C₈HN₄O₂Rb [P2₁/c], neutral V_H defect, H-rich; ML-r²SCAN+rVV10; ΔEf: 2.18 eV
H₂KPS₂ [C2/c], neutral V_P defect, P-rich; ML-r²SCAN+rVV10; ΔEf: 2.04 eV
CuS₂Te [Pmna], neutral V_S defect, S-rich; ML-r²SCAN; ΔEf: 0.80 eV
Fe₄Ge₄Mn₃V [Cmmm], neutral Vac_Ge defect, Ge-rich; ML-r²SCAN; ΔEf: 1.83 eV
BIr₃Mg₃Ni₂ [P6̄2m], neutral V_B defect, B-rich; ML-r²SCAN; ΔEf: 1.91 eV
Y3Te2Se2 [C2/m], neutral Y vacancy, Y-rich; ML-r²SCAN+rVV10; ΔEf: 2.17 eV
Ag₂CrTi₂ [P4/mbm], neutral V_Ti defect, Ti-rich; ML-r²SCAN; ΔEf: 2.01 eV
AlAsS₄ [P2₁/c], neutral V_S defect, S-rich; ML-r²SCAN; ΔEf: 0.76 eV